Neural-network predictions for materials that may not exist

Within ML-DFT (r2SCAN), RhSc [C2] is found to have a modulus of rigidity (G) of 51 GPa.
Within ML-DFT (r2SCAN), cobalt nickel phosphide (Co<sub>3</sub>NiP<sub>4</sub>) [Pm, no. 6] is found to have a modulus of rigidity (G) of 108 GPa.
Ca2AuAl3 [Cm] was studied in ML-DFT (r2SCAN), where its modulus of rigidity (G) equals 38.5 GPa.
tantalum chromium sulfide (Ta<sub>3</sub>Cr<sub>3</sub>S) [Fd-3m, no. 227] was studied in ML-DFT (r2SCAN), where its modulus of rigidity (G) equals 111 GPa.
Within ML-DFT (r2SCAN), intermetallic NiVGa<sub>2</sub> [P4/mmm, no. 123] is found to have a modulus of rigidity (G) of 78 GPa.
CdSb<sub>2</sub>Te<sub>4</sub> [Pbam, no. 55] was studied in ML-r2SCAN+rVV10, where its modulus of rigidity (G) equals 9.8 GPa.
intermetallic CaMg<sub>2</sub>Ni<sub>4</sub> [I4/mmm, no. 139] was studied in ML-DFT (r2SCAN), where its modulus of rigidity (G) equals 43.3 GPa.
intermetallic ZrTi<sub>2</sub>Ni<sub>6</sub> [P-1, no. 2] was studied in ML-DFT (r2SCAN), where its modulus of rigidity (G) equals 57 GPa.